Compound; Space group; Functional; Remark; Result
CdBeO2; #122; ML-r2SCAN meta-GGA; -; mean electron effective mass 0.33 m_e
scandium monosilicide (111)/boron phosphide (110); -; ML-r2SCAN+rVV10; this method failed a lab check; work of separation 2.18 J/m²
NiAl(110) on KTaO3(110) (cubic perovskite structure); -; ML-r2SCAN+rVV10 with HSE06 band edges; -; electron barrier -0.42 eV
CaSr2O3; #65; ML-r2SCAN+U; -; bulk modulus 98 GPa